Source of all values: a machine-learned model estimating the named method's output, not calculations or measurements. Some random noise has been added.

The interfacial work of separation for the Au(001)/V-terminated VB₂(0001) (aluminium diboride type) boundary decorated with a sheet density of 2.2e14 C atoms per cm² (remark: not checked against measurements), according to ML-estimated r²SCAN, is about 3.0 J m-2.
Turning to the tantalum–tantalum complex (Ta_i–Ta_Ge) in germanium (Ge), the ML-estimated HSE binding energy Eb (neutral defects, energy released on pairing) amounts to 1.52 eV.
Property: binding energy (positive if they attract) (between neutral defects); system: Bi on O's site next to interstitial Nb in ceria (CeO2) (Fm-3m); ML-estimated HSE value: 1.3 eV.
The entry for an interstitial Ag atom at the buried interface of a-Y₀.₈Ta₀.₂O₁.₇-covered SiGe₃(001) (remark: an idealized interface; a learned potential made the glass) records the ML-estimated r²SCAN segregation energy per dopant atom as -0.9 eV.
Here the segregation energy (final minus initial energy as the dopant leaves the semiconductor interior for the best interface site) for a single Co interstitial where a-SnO₂ meets Si(100) (remark: an idealized interface; a learned potential made the glass) is given by ML-estimated r²SCAN as about -0.2 eV.
Applied to a single Te atom replacing Si at the boundary between SiGe(110) and a film of Ti₂Pd₃ (relaxed from COD 1522188) (remark: an idealized interface), ML-estimated r²SCAN gives the interfacial segregation energy as -1.7 eV.
Using ML-estimated HSE, we find that the binding energy (positive if they attract) (between neutral defects) for In on Si's site next to W on Ge's site in zinc-blende SiGe (F-43m, an ordered alloy) is 0.6 eV.
If you need the relaxed adhesion energy (work per area to split the interface, minimized over which surface keeps the impurity) for the Au(001)/YF₃(111) (β-YF3 type) junction incorporating an amount of F equivalent to 0.73 ML (remark: not checked against measurements), ML-estimated r²SCAN gives 0.7 J m-2.
Property: bulk-to-interface segregation energy; system: the B_Si substitutional defect at the interface that Si(100) forms with Sc (remark: an idealized interface); ML-estimated r²SCAN value: -0.92 eV.
The ML-estimated HSE binding energy (positive if they attract) (between neutral defects) for the Cu_Al–Cl_As pair in zincblende AlAs is 2.7 eV.
In ML-estimated r2SCAN+rVV10, the work of separation (relaxed, with the impurity staying on whichever surface gives the lower energy) associated with the NiAl(110)/HfO₂(111) (baddeleyite structure) interface after the addition of O impurities at 9.6e14 cm⁻² (remark: this method failed a lab check: a work of adhesion's change between two substrates) is 1.99 J m-2.
Result for Cr(110) on ZrN(110) (rock salt type) with 13.5 B atoms per square nanometre between them (remark: this method has passed no lab check, and failed one on pairs that react), ML-estimated r2SCAN+rVV10 level, work of separation (relaxed separated slabs minus the joined interface, per unit area, with the impurity on its preferred side): about 4.43 J m-2.
We report the ML-estimated HSE binding energy (positive if they attract) (between neutral defects) for a complex of a substitutional vanadium atom and a substitutional P atom in diamond-cubic germanium as about 0.94 eV.
In the case of a dopant-vacancy complex of composition Be3MgV in diamond cubic Si, the cluster binding energy (isolated neutral vacancy and dopants minus the neutral cluster) from ML-estimated HSE is about 5.4 eV.
The ML-estimated r²SCAN segregation energy (minimum dopant energy over interface sites minus its energy within the semiconductor) for the TaB₂ (AlB2 type)/SiGe(110) heterointerface hosting a single Se atom replacing Si (remark: an idealized interface) is -2.6 eV.
Question: For a single Au interstitial at the interface of TiGe₂ (C54) on Ge(111) (remark: an idealized interface), what is the segregation energy (best interface site versus semiconductor bulk, negative values favour pile-up) in ML-estimated r²SCAN? Answer: -2.03 eV.
ML-estimated r2SCAN+rVV10 puts the work of adhesion (energy per area to part the interface into relaxed surfaces, leaving the impurity where the energy is lower) for TiO2-terminated BaTiO₃(001) (cubic perovskite type) coated with Cu(001), with S at a coverage of 0.62 ML at the boundary (remark: this method failed a lab check: a work of adhesion's change between two substrates) at about 0.35 J m-2.
